Estimates, from a fitted model

Table. ML-estimated volume per atom [Å³].
Ba2TiSF6 (No. 9): 17.18
CuAs3S2: 21.4
InLu5S9: 23.3
VTi2Se4: 18.99
AsC4Cl2N4: 18.55
TlPSmS3: 24.9
Na3Bi2P3O12: 13.09
SmCoS2O: 16.52
CaGaVO5: 12.27
AlP2HO7: 10.61
Hf6Ge3O2: 16.21
N2H8PtCl3Br3: 15.55
ZnTe6S13: 26.9
Si3Dy4O12: 12.69
SiSbPd: 19.14
SrBa2BrF5: 19.59
K0.5Na2.5NbP3NO9: 13.67
MoH6C2Se2IO8: 13.90
CuCo2TeGaO3: 13.21
SrY4Ge2O11: 13.79
La10Al5Cl4: 28.8
Bi0.1Na0.9Ti0.7Sn0.3O3: 11.77
NaCeBeSO3: 14.11
CeSi5: 19.33